At the ML-PBEsol level, V9P4Se8 (space group R3m) shows an electron-phonon resistivity at 300 K of 142 micro-ohm cm.

According to ML-r2SCAN, monoclinic Au₃Rh₂ (space group C2/m, monoclinic) has an electron-phonon resistivity at 300 K of 19 micro-ohm cm.

According to ML-r2SCAN, Nd2Zn5Ge3 (space group P4mm) has an electron-phonon resistivity at 300 K of 34 micro-ohm cm.

According to ML-r2SCAN, cubic O₆PbW₂ (space group Fm3̄m, cubic) has an electron-phonon resistivity at 300 K of 9 micro-ohm cm.

According to ML-PBEsol, tetragonal Au₄Si₃ (space group I4/mmm, tetragonal) has an electron-phonon resistivity at 300 K of 20 micro-ohm cm.

According to ML-r2SCAN, tetragonal Au₉RuY₅ (space group I4mm, tetragonal) has an electron-phonon resistivity at 300 K of 25 micro-ohm cm.

At the ML-r2SCAN level, orthorhombic In₃La₂Zn (space group Pmm2, orthorhombic) shows an electron-phonon resistivity at 300 K of 56 micro-ohm cm.

According to ML-PBEsol, monoclinic C₇Fe₃Ge₃Nb₁₂ (space group P2₁/m, monoclinic) has an electron-phonon resistivity at 300 K of 101 micro-ohm cm.